Surrogate-model predictions

Formula & Method & Work of separation [J/m²] \\
\hline
cubic SrHg(111) on a CsCl-type ThTe(111) substrate & surrogate r2SCAN+rVV10 & 2.2 \\
hexagonal InN(10-10) on a rhombohedral CrI$_3$(0001) substrate & surrogate r2SCAN+rVV10 & 0.4 \\